Surrogate-model predictions

ML-r²SCAN+rVV10 gives the C2/m TaAs₂(201̄)/Im3̄m Na(110) interface a work of separation W_sep of 1.47 J/m^2. ML-r²SCAN+rVV10 gives the Ccce AuSn₄(010)/Fm3̄m YSe(100) interface a work of separation W_sep of 1.28 J/m^2. ML-r²SCAN+rVV10 gives the P3̄m1 CaMg₂Bi₂(0001)/I4/mmm Rb₂HgO₂(101) interface a work of separation W_sep of 0.68 J/m^2. ML-r²SCAN+rVV10 gives the Ir(001)/ZrN(001) (rock salt structure) interface (remark: this method has passed no lab check, and failed one on pairs that react) a work of separation W_sep of 4.05 J/m^2. ML-r²SCAN+rVV10 gives the P6₃/mmc Hf(101̄0)/Pnma NiSi(011) interface a work of separation W_sep of 5.2 J/m^2. ML-r²SCAN+rVV10 predicts that the P2₁3 PdGa(100)/I4̄2d CuPN₂(110) interface (remark: this method failed a lab check: work of separation) has a work of separation W_sep of 1.65 J/m^2. ML-r²SCAN+rVV10 predicts that the Fm3̄m Ir₂P(111)/C2/c LaNbO₄(221̄) interface (remark: this method failed a lab check: work of separation) has a work of separation W_sep of 1.14 J/m^2. ML-r²SCAN+rVV10 gives the Fm3̄m ScSe(100)/I4/mmm Gd₂BiO₂(001) interface a work of separation W_sep of 1.71 J/m^2. ML-r²SCAN+rVV10 predicts that the Pnnm Pd₂B(101)/Pnnm PtO₂(010) interface (remark: this method failed a lab check: work of separation) has a work of separation W_sep of 2.31 J/m^2. ML-r²SCAN+rVV10 predicts that Fm-3m Ag(100) on Pm-3m MgAg(100) has a work of separation W_sep of 1.99 J/m^2. ML-r²SCAN+rVV10 gives the I4/mmm In(110)/Fd3̄m Si(111) interface (remark: this method failed a lab check: work of separation) a work of separation W_sep of 1.85 J/m^2. ML-r²SCAN+rVV10 gives the Im3̄m Mo(100)/F4̄3m TaRuSb(100) interface (remark: this method failed a lab check: work of separation) a work of separation W_sep of 3.53 J/m^2. ML-r²SCAN+rVV10 predicts that Cu(001) on MoO3(100) (molybdite structure) (remark: this method failed a lab check: a work of adhesion's change between two substrates) has a work of separation W_sep of 1.13 J/m^2. ML-r²SCAN+rVV10 gives the Pm3̄m Ba₃SnO(110)/P3̄m1 Ge₂Sb₂Te₅(0001) interface (remark: this method failed a lab check: work of separation) a work of separation W_sep of 0.83 J/m^2. ML-r²SCAN+rVV10 gives the I4/mmm Pa(101)/Pmc2₁ ScAlN₂(100) [wurtzite (11-20)] interface (remark: this method failed a lab check: work of separation) a work of separation W_sep of 3.09 J/m^2. ML-r²SCAN+rVV10 predicts that Fm-3m Co2MnGe(111) on I41/a SrMoO4(101) (remark: this method failed a lab check: work of separation) has a work of separation W_sep of 0.94 J/m^2. ML-r²SCAN+rVV10 predicts that the Pm3̄m LaMg(100)/P6̄m2 TaN(112̄0) interface has a work of separation W_sep of 2.85 J/m^2. ML-r²SCAN+rVV10 gives the P6₃/mmc Hf(101̄1)/Cmce LaOS(201) interface (remark: this method failed a lab check: work of separation) a work of separation W_sep of 2.99 J/m^2. ML-r²SCAN+rVV10 predicts that the P6/mmm NbAu₂(101̄0)/I4/mmm La₂O₂Te(101) interface (remark: this method failed a lab check: work of separation) has a work of separation W_sep of 1.58 J/m^2. ML-r²SCAN+rVV10 gives the Fd3̄m YPt₂(110)/Aem2 Ta₃S₂(010) interface a work of separation W_sep of 1.48 J/m^2. ML-r²SCAN+rVV10 predicts that the R3̄ BaSnF₆(112̄0)/Immm CsO(011) interface has a work of separation W_sep of 0.42 J/m^2. ML-r²SCAN+rVV10 gives the Pbcn V₂C(010)/R3̄m KPrTe₂(101̄4) interface (remark: this method failed a lab check: work of separation) a work of separation W_sep of 1.78 J/m^2. ML-r²SCAN+rVV10 predicts that the R3̄c LaCuO₃(011̄2)/Pm3̄m CsPbF₃(100) interface (remark: this method failed a lab check: work of separation) has a work of separation W_sep of 1.02 J/m^2. ML-r²SCAN+rVV10 gives the P6₃/mmc Ti₃Al(0001)/Pm3̄m ThRh₃(111) interface a work of separation W_sep of 4.75 J/m^2. ML-r²SCAN+rVV10 predicts that the Pnma Sn₂S₃(001)/P1̄ HfZrO₄(001) [baddeleyite (001)] interface has a work of separation W_sep of 0.57 J/m^2. ML-r²SCAN+rVV10 gives the Im3̄m W(111)/F4̄3m AlP(100) interface (remark: this method failed a lab check: work of separation) a work of separation W_sep of 3.61 J/m^2. ML-r²SCAN+rVV10 gives the Nb(110)/HfSi₂(101) (C49 structure) interface (remark: this method has passed no lab check, and failed one on pairs that react) a work of separation W_sep of 3.86 J/m^2. ML-r²SCAN+rVV10 gives the Pm3̄m SrTl(110)/Cmc2₁ BaMgF₄(010) interface (remark: this method failed a lab check: work of separation) a work of separation W_sep of 0.83 J/m^2. ML-r²SCAN+rVV10 predicts that the P4₂/mnm CrO₂(100)/P6₃/m Ti₃Se₄(101̄0) interface has a work of separation W_sep of 2.29 J/m^2. ML-r²SCAN+rVV10 gives the P4mm BaTiO₃(100)/P4/nmm BaHfN₂(001) interface a work of separation W_sep of 3.07 J/m^2. ML-r²SCAN+rVV10 predicts that C2221 Y3TaO7(110) on P63/mmc BaAgP(0001) has a work of separation W_sep of 0.59 J/m^2. ML-r²SCAN+rVV10 gives the P2₁/m Nb₂Se₃(101̄)/Pm3̄m LaPb₃(110) interface a work of separation W_sep of 1.03 J/m^2.